Estimates for ideal, clean interfaces

| crystal | functional | remark | work of separation [J/m²] |
|---|---|---|---|
| hexagonal PdTe(101̄1) grown on hexagonal TaSi₂(101̄1) | estimated r2SCAN+rVV10 | - | 2.15 |
| C2/m TaTe2(20-1) on Fdd2 PdF4(100) | estimated r2SCAN+rVV10 | this method failed a lab check: work of separation | 1.09 |